All values below are estimates from a machine-learned model of what the named method would give, not calculations or measurements. Some random noise has been added.

For reference, the ML-estimated HSE06 defect-pair binding energy for the Fe-on-Ge substitution adjacent to Sn on the Ge sublattice in germanium (remark: all defects neutral) is -0.1 eV.
For substitutional As on the Si site directly beside Re at a site normally held by Si in SiGe, the ML-estimated HSE06 pairing energy (isolated neutral defects minus neutral pair, positive if bound) is 1.4 eV.
Note on one Co atom in an interstitial position immediately neighbouring substitutional C on the Si site in silicon: neutral binding energy (referenced to the two isolated neutral defects, positive if pairing is favoured) with ML-estimated HSE06 is about 0.5 eV.
In the ML-estimated HSE06 description of the defect in silicon made by adding the Zr_i defect to a dopant-vacancy complex of composition TeV (remark: all defects neutral), the incremental interstitial binding energy is 2.8 eV.
The defect-defect binding energy obtained with ML-estimated HSE06 for Ge occupying one Si site with Mo on a host lattice site as its nearest neighbour in Si (Fd-3m) (remark: all defects neutral) is about 0.3 eV.
